ML-r²SCAN predicts that CeZnSn in P63/mmc has an elastic constant (C44) of 56.5 GPa.